Surrogate-model predictions

{"formula": "P63/mmc Ho(0001) on P6/mmm LaCu2(10-11)", "xc": "ML-estimated r²SCAN+rVV10", "work of separation [J/m²]": 2.4}
{"formula": "Cmcm CrB(010) on Im-3m Nb(100)", "xc": "ML-estimated r²SCAN+rVV10", "work of separation [J/m²]": 5.09}
{"formula": "Fm-3m Co2MnGa(110) on C2/m TaAs2(20-1)", "xc": "ML-estimated r²SCAN+rVV10", "work of separation [J/m²]": 2.77}
{"formula": "P63/mmc CuS(0001) on F-43m BN(110)", "xc": "ML-estimated r²SCAN+rVV10", "remark": "this method failed a lab check: work of separation", "work of separation [J/m²]": 0.91}
{"formula": "Ba(110)/V-terminated VB2(0001)", "xc": "ML-estimated r²SCAN+rVV10", "remark": "this method has passed no lab check, and failed one on pairs that react", "work of separation [J/m²]": 1.79}
{"formula": "Pm-3m Ni3Si(110) deposited on P63/mmc PtSn(10-10)", "xc": "ML-estimated r²SCAN+rVV10", "work of separation [J/m²]": 2.89}
{"formula": "R-3m RbDyS2(0001) deposited on Fm-3m NaBr(100)", "xc": "ML-estimated r²SCAN+rVV10", "work of separation [J/m²]": 0.17}
{"formula": "P63/mmc Tl(10-11) deposited on Fm-3m GeTe(110)", "xc": "ML-estimated r²SCAN+rVV10", "remark": "this method failed a lab check: work of separation", "work of separation [J/m²]": 0.63}
{"formula": "Pm-3m PrCd(100) deposited on Fd-3m YPt2(111)", "xc": "ML-estimated r²SCAN+rVV10", "work of separation [J/m²]": 3.16}
{"formula": "R-3c CaCO3(0001) deposited on Fd-3m C(111)", "xc": "ML-estimated r²SCAN+rVV10", "work of separation [J/m²]": 1.19}
{"formula": "Cmcm NaAlF4(010) deposited on R-3c NdAlO3(10-14)", "xc": "ML-estimated r²SCAN+rVV10", "work of separation [J/m²]": 0.81}
{"formula": "P63/mmc Pr(0001) deposited on P63/mmc Tl(0001)", "xc": "ML-estimated r²SCAN+rVV10", "work of separation [J/m²]": 1.72}
{"formula": "Ru(0001)/Ta3N5(011)", "xc": "ML-estimated r²SCAN+rVV10", "remark": "this method failed its lab check", "work of separation [J/m²]": 2.14}
{"formula": "Cmcm Pd3Te2(021) deposited on Pm-3m LuMg(110)", "xc": "ML-estimated r²SCAN+rVV10", "work of separation [J/m²]": 2.99}
{"formula": "Imma BaPbO3(121) deposited on Pnma LaYO3(100)", "xc": "ML-estimated r²SCAN+rVV10", "work of separation [J/m²]": 2.14}
{"formula": "CuAu(101)/Sr-terminated SrMoO3(001)", "xc": "ML-estimated r²SCAN+rVV10", "remark": "this method has passed no lab check, and failed one on pairs that react", "work of separation [J/m²]": 1.35}